Surrogate-model predictions

compound  theory  remark  W_sep [J/m2]
cubic TbHg(111)/orthorhombic ScSi(010) junction  estimated r2SCAN+rVV10  -  2.01
fcc Al(110)/tetragonal Nd2O2Te(103) junction  estimated r2SCAN+rVV10  this method failed a lab check: work of separation  0.99
fcc Pt(100)/tetragonal BaWO4(101) junction  estimated r2SCAN+rVV10  this method failed a lab check: work of separation  0.64
tetragonal NbAs(103)/rhombohedral RbErO2(10-14) junction  estimated r2SCAN+rVV10  this method failed a lab check: work of separation  0.91
P42/m PdS(110) on F-43m YPtSb(110)  estimated r2SCAN+rVV10  -  1.75
Cu(111)–Ni2Si(100) (Co2Si type) interface  estimated r2SCAN+rVV10  this method has passed no lab check, and failed one on pairs that react  3.12
P4132 Mo3Al2C(110) on Fm-3m Li3Sb(110)  estimated r2SCAN+rVV10  this method failed a lab check: work of separation  1.86
monoclinic TaSe3(10-2)/cubic RbBr(100) junction  estimated r2SCAN+rVV10  this method failed a lab check: work of separation  0.21
bcc Ta(110)/trigonal SrSb2O6(11-20) junction  estimated r2SCAN+rVV10  this method failed a lab check: work of separation  4.36
fcc Ni(111)/hexagonal TaS2(0001) junction  estimated r2SCAN+rVV10  -  2.05
rhombohedral LiPb(10-11)/orthorhombic PtGe(001) junction  estimated r2SCAN+rVV10  -  1.78
P6/mmm BaAg5(11-21) on Fm-3m DyH2(111)  estimated r2SCAN+rVV10  -  1.41
orthorhombic NiSi(111)/B2 VTc(110) junction  estimated r2SCAN+rVV10  -  4.88
trigonal Sm2O2S(01-11)/cubic MnSe(100) junction  estimated r2SCAN+rVV10  -  1
orthorhombic YGe(111)/trigonal SrZn2P2(0001) junction  estimated r2SCAN+rVV10  this method failed a lab check: work of separation  1.38
L12 ThRh3(111)/monoclinic HfZrO4(10-2) [ferroelectric hafnia (210)] junction  estimated r2SCAN+rVV10  this method failed a lab check: work of separation  1.77
P63/mmc InGaO3(11-20) on R-3m CuFeO2(01-12)  estimated r2SCAN+rVV10  -  1.23
spinel Co3O4(110)/tetragonal BaSrTi2O6(100) [perovskite (110)] junction  estimated r2SCAN+rVV10  -  2.41